Estimated by a model fitted to DFT

With ML-predicted r2SCAN+rVV10, we obtain for trigonal CaMg₂As₂(0001) with a cubic YH₂(111) overlayer (remark: this method failed a lab check: work of separation) an interfacial work of separation of 0.86 J m⁻².

With ML-predicted r2SCAN+rVV10, we obtain for TaN(11-20) [P-6m2] with a bcc Na(111) overlayer an interfacial work of separation of 1.62 J m⁻².